README: all listed values are machine-learned estimates of what the stated method would give and should not be cited as calculations or measurements. Some random noise has been added.

If ML-HSE06 is used for a single Co interstitial as a nearest neighbour of the Pd_i defect in SiGe, ordered as zinc blende (the real alloy is random), the resulting pairing energy (isolated neutral defects minus neutral pair, positive if bound) is about 1.04 eV.
This section concerns the defect in silicon made by adding interstitial S to the Al4V complex (remark: all defects neutral), whose stepwise interstitial binding energy in ML-HSE06 is 6.2 eV.
Note on one Zr atom in an interstitial position immediately neighbouring one Mn atom in an interstitial position in SiGe (F-43m): pair binding energy (neutral charge states, negative if unbound) with ML-HSE06 is about 1.4 eV.
Property: defect-pair binding energy; system: substitutional Pd immediately neighbouring an extra Hf atom between lattice sites in silicon (remark: all defects neutral); ML-HSE06 value: about 1.82 eV.
The table lists the ML-HSE06 pairing energy (isolated neutral defects minus neutral pair, positive if bound) for the nearest-neighbour configuration of an interstitial Co atom and the Na_Si substitutional defect in SiGe, ordered as zinc blende (the real alloy is random) as 1.9 eV.
Going by ML-HSE06, the pair dissociation energy (energy needed to split the neutral pair into isolated neutral defects) for substitutional F on the Si site and substitutional vanadium on the Si site on neighbouring sites in SiGe, ordered as zinc blende (the real alloy is random) should be 0.9 eV.
Going by ML-HSE06, the sequential binding energy (energy with which the preformed neutral cluster holds one further neutral interstitial) for the defect in silicon made by adding the Ti_i defect to the dopant-decorated vacancy CV should be 4.17 eV.
ML-HSE06 | Ge (Fd-3m) containing Pt substituting for Ge and the Ti-on-Ge substitution as nearest neighbours (remark: all defects neutral) | binding energy | 0.9 eV
Going by ML-HSE06, the incremental binding energy (separate cluster and interstitial minus the combined complex, all neutral) for germanium containing the H_i defect attached to the vacancy-centred AlV cluster should be 1.5 eV.
